| Crystal | Symmetry | Functional | Remark | Highest phonon wavenumber at q = 0 (without LO–TO splitting) [cm-1] |
|---|---|---|---|---|
| trigonal Ni3Sb2Se8 | P-3m1, no. 164 | ML-r2SCAN+rVV10 | without LO-TO splitting | 278 |
| monoclinic IrInH6 | C2, no. 5 | ML-r²SCAN | without LO-TO splitting | 2489 |
| orthorhombic SrCoB3O7 | Cmme, no. 67 | ML-r²SCAN | without LO-TO splitting | 1206 |
| rhombohedral VBiF6 | R-3, no. 148 | ML-r2SCAN+U | without LO-TO splitting | 561 |